ML estimates for materials that may not exist (not first-principles results).

La3Ir2Zn4 in C2/m by ML-r²SCAN => plasma frequency 3.42 eV
UMn2Ge2 in P4/nmm by ML-r²SCAN => plasma frequency 1.80 eV
La2Al2Zn2Pd3Ru in Immm by ML-r²SCAN => plasma frequency 3.70 eV
GeTe in R-3m by ML-r2SCAN+rVV10 => plasma frequency 0.87 eV
TiCoSb in Pnma by ML-r²SCAN => plasma frequency 0.80 eV
Bi5GeS4 in I4/m by ML-r²SCAN => r2SCAN plasma frequency 4.66 eV
Tl2In3S3 in P-1 by ML-r²SCAN => plasma frequency 2.08 eV
ScPt6Ga in P4/mmm by ML-r²SCAN => plasma frequency 4.39 eV
LaPd3AuB in P6/mmm by ML-r²SCAN => plasma frequency 4.10 eV
La6NTe5 in C2/m by ML-r2SCAN+rVV10 => plasma frequency 2.36 eV
Lu2Ni2In in Cmmm by ML-r²SCAN => plasma frequency 4.72 eV
Sc2IrCa2 in P4/mbm by ML-r²SCAN => plasma frequency 2.30 eV
Hf2TiAl3 in P6_3/mmc by ML-r²SCAN => plasma frequency 2.59 eV
Al2RhO5 in P4/mmm by ML-r²SCAN => plasma frequency 1.77 eV
Y12Ni6Si in I-4m2 by ML-r²SCAN => plasma frequency 1.45 eV
Ta3GaIn2 in P-3m1 by ML-r²SCAN => plasma frequency 3.66 eV
MgV2Pd15Au3 in P-1 by ML-r2SCAN, from the Fermi surface => mean intraband plasma frequency 2.89 eV
Ti2Ir5AlB2 in Cmmm by ML-r²SCAN => plasma frequency 3.55 eV
ScMn3GaSi in Ibam by ML-r²SCAN => plasma frequency 1.88 eV
Ag2AuI8 in C2 by ML-r²SCAN => plasma frequency 1.99 eV
Hf2Zr4Co6Cu9 in F-43m by ML-r²SCAN => plasma frequency 2.26 eV
Co3Al4 in Ia-3d by ML-r²SCAN => plasma frequency 3.52 eV
HfCoRuGa in F-43m by ML-r²SCAN => plasma frequency 1.44 eV
Ba2Ni in P6_3mc by ML-r²SCAN => plasma frequency 1.90 eV
Sc12Zn4Ga2CoNi3 in C2/m by ML-r²SCAN => plasma frequency 2.11 eV
ErPdP in Pnma by ML-r²SCAN => plasma frequency 0.64 eV
V9SiP2S12 in Amm2 by ML-r²SCAN => plasma frequency 0.86 eV
RePt2 in P-3m1 by ML-r2SCAN, from the Fermi surface => mean intraband plasma frequency 6.62 eV
Sc4Ga8IrRhAu2 in Amm2 by ML-r²SCAN => plasma frequency 3.72 eV
LaFeGe in P-1 by ML-r²SCAN => r2SCAN plasma frequency 1.25 eV
Ba6MgZn2 in Immm by ML-r²SCAN => plasma frequency 1.56 eV
Th2Rh7Al12 in Pmm2 by ML-r²SCAN => plasma frequency 3.37 eV